Estimates, from a fitted model

Columns: ML-estimated band gap [electronvolts]; ML-estimated hardness H [GPa]; ML-estimated Debye temperature θ_D [K]
GdCr₃Sb₄O₁₂ is 2.25 6.6 406
PrHo₂BrO₄ is 4.90 4.59 310
ZnAl₀.₃₂Ga₁.₆₈O₄ is 4.78 12.1 576
Gd2SeO6 is 4.82 4.75 370
Ga₁.₀₄Sb₀.₉₆Te₀.₀₀₆ is 0.69 4.24 267
Pt₀.₉Ni₀.₁Se₂ is 0.89 1.67 214
Ba₂.₉₅Sr₀.₀₅Bi₂TeO₉ is 2.32 4.56 304
RbNbGeO₅ (space group P2₁2₁2₁) is 3.74 5.7 389
YAgO₂ is 3.69 4.65 304
Hg₀.₈₅Ni₀.₁₅TiO₃ is 2.73 6.3 355
CsCdCO₃F is 4.98 2.24 270
CuAl₀.₆Ga₀.₄N₂ is 1.71 9.5 535
In₀.₃Sc₀.₇Se is 0.94 2.86 251
AgInTe₁.₈S₀.₂ is 0.99 1.28 158
K₂SrF₂S₆ is 2.60 1.18 227
BaMg₂AlN₃ is 2.96 8.8 484